Estimated by a model fitted to DFT

Compound	Case	Functional	Diffusion barrier [eV]
HfO2	Re_int in charge state +1, monoclinic	ML-predicted HSE06	3.3